# Machine-learning estimates for possibly hypothetical materials (not calculations)

Crystal & Symmetry & Theory & Total (electronic + ionic) dielectric constant \\
\hline
InSnSbO6 & P42nm & ML-r2SCAN and HSE06 & 10.9 \\
MgSnO$_2$ & P1, no. 1 & ML-r2SCAN+U and HSE06 & 13.2 \\
Sr7CaPd2O12 & R32 & ML-r²SCAN & 13.8 \\
C10H8N6Se2Zn & Cmce & ML-r²SCAN & 4.49 \\